# A fitted model's guesses for real and hypothetical materials (not simulated directly)

CaLa15Pd17Pt3 intermetallic in P4/mmm, #123 by ML-r²SCAN → T_D 184 K
barium nickel aluminum germanide Ba3NiAl3Ge2 in P-62m, #189 by ML-r²SCAN → T_D 240 K
Co8Ga19Ir2La6Sr3 in P2/m, #10 by ML-r²SCAN → T_D 303 K
potassium strontium titanium phosphide K4SrTi2P6 in Ibam, #72 by ML-r2SCAN+rVV10 → T_D 295 K
MoBeB in P63/mmc by ML-r²SCAN → T_D 834 K
C8H8Ag2N4O5Se in P-1, #2 by ML-r2SCAN+rVV10 → T_D 268 K
As7Ga3In7Rh35Zr7 in Imm2, #44 by ML-r²SCAN → T_D 362 K
barium lanthanum palladium germanide BaLaPd5Ge2 in P4/mmm, #123 by ML-r²SCAN → T_D 202 K